Values estimated by a neural network for real and hypothetical materials (not first-principles results).

Compound & Space group & Method & ε$_2$^inter(1 eV) \\
\hline
BaIn & P6/mmm & ML-r2SCAN & 25.3 \\
RuTe & Imm2, #44 & ML-r2SCAN+rVV10 & 15.5 \\
TaGeTi & P4/mmm & ML-r2SCAN & 36.0 \\
PtTiZn & P$\bar{6}$2m, #189 & ML-r2SCAN & 32.8 \\
Eu2Al2SnGe2N & Fmmm & ML-r2SCAN & 19.8 \\
GaSi$_5$ & Imm2, #44 & ML-r2SCAN & 2.48 \\
Rh2ZnGa2 & P4/mbm & ML-r2SCAN & 18.2 \\
Fe$_6$PtRh$_2$ & P$\bar{3}$m1, #164 & ML-r2SCAN & 33.8 \\
Co$_2$GaPd & Fm$\bar{3}$m, #225 & ML-r2SCAN & 21.1 \\
In$_3$MgPd$_3$ & R$\bar{3}$m, #166 & ML-r2SCAN & 14.4 \\
Sr2Pd4NSb3 & P-4m2 & ML-r2SCAN & 25.2 \\
BaBi$_7$Mg$_8$Pd$_8$ & P3m1, #156 & ML-r2SCAN & 20.1 \\
BPd$_{16}$ScTi$_4$ & C2/m, #12 & ML-r2SCAN & 32.2 \\
AgIn$_5$La & P4/mmm, #123 & ML-r2SCAN & 42.9 \\
Cu$_2$Ga$_{21}$Mo$_6$Zn & R$\bar{3}$m, #166 & ML-r2SCAN & 23.7 \\
CaTiRuP2 & I-4m2 & ML-r2SCAN & 21.0 \\